Surrogate-model predictions.

Formula  Method  Remark  Result
amorphous Ca0.8Nb0.2O1.11N0.12 on Si  ML-r2SCAN with hybrid band edges  a learned potential made the glass; this method failed a lab check  conduction band offset ΔE$_{c}$ (positive if lower in Si) 1.04 eV
La$_{0.6}$Ga$_{0.4}$O$_{1.5}$/GaN gate stack  ML-r2SCAN with hybrid band edges  a learned potential made the glass; this method failed a lab check  conduction band offset ΔE$_{c}$ (positive if lower in GaN) 1.44 eV
amorphous Ti3N4 on Si  ML-r2SCAN with hybrid band edges  a learned potential made the glass; this method failed a lab check  conduction band offset ΔE$_{c}$ (positive if lower in Si) -0.04 eV
Ta$_{0.6}$Dy$_{0.4}$O$_{2.1}$/GaN gate stack  ML-r2SCAN with hybrid band edges  a learned potential made the glass; this method failed a lab check; 4f levels left out  conduction band offset ΔE$_{c}$ (positive if lower in GaN) 1.57 eV
Sc$_{0.6}$Zr$_{0.4}$O$_{1.7}$/Ge$_{7}$Sn gate stack  ML-r2SCAN with hybrid band edges  a learned potential made the glass; this method failed a lab check  conduction band offset ΔE$_{c}$ (positive if lower in Ge$_{7}$Sn) 2.87 eV
Ti$_{0.9}$Si$_{0.1}$O$_{1.71}$N$_{0.19}$/4H-SiC gate stack  ML-r2SCAN with hybrid band edges  a learned potential made the glass; this method failed a lab check  conduction band offset ΔE$_{c}$ (positive if lower in 4H-SiC) -0.43 eV
CaS/SiGe$_{3}$ gate stack  ML-r2SCAN with hybrid band edges  a learned potential made the glass; this method failed a lab check  conduction band offset ΔE$_{c}$ (positive if lower in SiGe$_{3}$) 1.63 eV
amorphous Y0.6Hf0.4O1.7 on monolayer WSe2  ML-r2SCAN with hybrid band edges  a learned potential made the glass; this method failed a lab check  conduction band offset ΔE$_{c}$ (positive if lower in WSe$_{2}$) 2.45 eV
Si$_{0.9}$Al$_{0.1}$O$_{1.19}$N$_{0.51}$/GaP gate stack  ML-r2SCAN with hybrid band edges  a learned potential made the glass; this method failed a lab check  conduction band offset ΔE$_{c}$ (positive if lower in GaP) 2.87 eV
amorphous Si0.6Er0.4O1.54N0.17 on monolayer WS2  ML-r2SCAN with hybrid band edges  a learned potential made the glass; this method failed a lab check; 4f levels left out  conduction band offset ΔE$_{c}$ (positive if lower in WS$_{2}$) 2.41 eV
Hf$_{0.7}$Zr$_{0.3}$O$_{2}$/4H-SiC gate stack  ML-r2SCAN with hybrid band edges  a learned potential made the glass; this method failed a lab check  conduction band offset ΔE$_{c}$ (positive if lower in 4H-SiC) 0.70 eV
Ga$_{0.6}$Ta$_{0.4}$O$_{1.9}$/4H-SiC gate stack  ML-r2SCAN with hybrid band edges  a learned potential made the glass; this method failed a lab check  conduction band offset ΔE$_{c}$ (positive if lower in 4H-SiC) 0.30 eV
Ta$_{0.7}$Y$_{0.3}$O$_{2.2}$/GaN gate stack  ML-r2SCAN with hybrid band edges  a learned potential made the glass; this method failed a lab check  conduction band offset ΔE$_{c}$ (positive if lower in GaN) 1.49 eV
Nb$_{2}$O$_{5}$/InGaP$_{2}$ gate stack  ML-r2SCAN with hybrid band edges  a learned potential made the glass; this method failed a lab check  conduction band offset ΔE$_{c}$ (positive if lower in InGaP$_{2}$) 0.59 eV
amorphous P0.9Ga0.1O2.4 on 4H-SiC  ML-r2SCAN with hybrid band edges  a learned potential made the glass; this method failed a lab check  conduction band offset ΔE$_{c}$ (positive if lower in 4H-SiC) 4.47 eV
amorphous Ta0.9Si0.1O2.45 on monolayer WSe2  ML-r2SCAN with hybrid band edges  a learned potential made the glass; this method failed a lab check  conduction band offset ΔE$_{c}$ (positive if lower in WSe$_{2}$) 0.25 eV